Estimates from a network trained on simulations for materials that may not exist (not first-principles results):

Crystal & Symmetry & Case & Method & Remark & Result \\
\hline
C12H10HgSe2 & P21/c & - & ML-r²SCAN+rVV10 & - & CBM effective mass 1.98 mₑ \\
AlW–a-Al2O3 interface, with 2 interfacial O atoms per nm² & - & - & ML-r²SCAN & a learned potential made the glass; this method failed a lab check & EWF 3.91 eV \\
CaV(NaPO3)2 & Cmc21 & neutral Ca vacancy, Ca-rich & ML-r²SCAN+U & - & E_f 4.71 eV \\
Zr3Ta2Ge3 & P63/mcm & - & ML-r²SCAN & - & compression modulus 158 GPa \\
zircon-type yttrium orthovanadate & - & - & ML-r²SCAN & - & εs 11.2 \\
defect chalcopyrite zinc aluminum telluride & - & Te vacancy, in the growth that favours it most & ML-r²SCAN with HSE06 band edges & further charges may be stable & ΔHf (EF = E_VBM + Eg/2) 2.25 eV \\
Hf3TiN & P2/m & - & ML-r²SCAN & - & modulus of elasticity in shear 80 GPa \\
P4/nmm WO3(001) on I-42d CuInTe2(001) & - & - & ML-r²SCAN+rVV10 & this method failed a lab check & W_sep 0.45 J/m2 \\
RbLiZnTe2 & I-4m2 & - & ML-r²SCAN+rVV10 & - & mh* 0.77 mₑ \\
AtCl & Cmcm & At vacancy & an ML model of the study of a defect (r²SCAN, against HSE06's band edges, with one trapped carrier's self-interaction removed) & further charges may be stable & defect formation energy for a midgap Fermi level, minimized over the allowed atomic chemical potentials 0.91 eV \\
Y6NiMg2 & Amm2 & - & ML-r²SCAN & - & E_f -0.08 eV/atom \\
Na3Ca2SbO6 & Fddd & - & ML-HSE & - & estimated band gap Eg 4.62 eV \\
1L-SnSe2 supported on Al(111) & - & - & ML-r²SCAN+rVV10 & - & unrelaxed work of separation W_sep 4.88 J/m2 \\
melt-quenched amorphous Si17.7Zr11.4B7.9Sc2.4O35.2N25.5 & - & - & ML-r²SCAN+rVV10 & a learned potential made the glass & energy of formation from the elements -2.28 eV/atom \\
La4GaFe5Pd2N3 & P4/mmm & (102) surface & ML-r²SCAN & - & work function 3.04 eV \\
melt-quenched amorphous tantalum-germanium-selenium (17 at.% Ta, 26 at.% Ge and 57 at.% Se) & - & - & ML-r²SCAN+rVV10 & a learned potential made the glass & material density 5.80 g/cm^3 \\
Gd7Cu16AlO32 & P1 & - & ML-r²SCAN+U & - & compression modulus 168 GPa \\
Al0.1875Ga0.8125As0.625P0.375/AlxGa1−xP (x = 0.25) heterojunction on AlAs(110) & - & - & ML-HSE06 with spin–orbit coupling & this method failed a lab check & ΔEc (Al0.25Ga0.75P relative to Al0.1875Ga0.8125As0.625P0.375) -0.15 eV \\
Ba5BiSbO10 & P-1 & - & ML-r²SCAN & - & modulus of elasticity in shear 39.0 GPa \\
MnSn2S4 & C2/m & at 300 K & ML-r²SCAN+rVV10 & - & isotopically pure lattice thermal conductivity 1.51 W/(m K) \\
ordered Mg0.125Cd0.875O & P63/mmc & - & ML-r²SCAN & - & modulus of elasticity in shear 25.1 GPa \\
YScO2Se & P21/m & C incorporated on the O sublattice, in the growth that favours it most & ML-r²SCAN with HSE06 band edges & further charges may be stable & ΔHf (EF = E_VBM + Eg/2) 3.74 eV \\
CdGa4N4S & R3m & Au on S's site, in the growth that favours it most & ML-r²SCAN with HSE06 band edges & further charges may be stable & ΔHf (EF = E_VBM + Eg/2) 2.39 eV \\
Rb2HgGeSe4 & I-42m & - & ML-r²SCAN+rVV10 & - & CBM effective mass 0.43 mₑ \\
Cu2ZnO & Cmcm & - & ML-r²SCAN & - & compression modulus 117 GPa \\
PtTi7O16 & P-42m & - & ML-r²SCAN & - & modulus of elasticity in shear 59 GPa \\
alpha-PbO2-type magnesium fluoride & - & Cl incorporated on the F sublattice & ML-HSE & further charges may be stable & ε(+1/0) − Ev 1.85 eV \\
IrAg8Ga7O16 & P1 & (100) surface & ML-r²SCAN & - & surface energy γ 0.91 J/m2 \\
melt-quenched amorphous Si35.8Mg1.9O39.9N22.4 & - & - & ML-r²SCAN & a learned potential made the glass & estimated band gap including tail states 3.62 eV \\
amorphous Si78Al18La4 oxide & - & - & ML-r²SCAN & a learned potential made the glass & form. energy -2.97 eV/atom \\
Ca2Pd3CuGa4 & P-4m2 & - & ML-r²SCAN & - & compression modulus 90 GPa \\
Li2BeSiTe4 & Pc & - & ML-r²SCAN & - & CBM effective mass 0.77 mₑ \\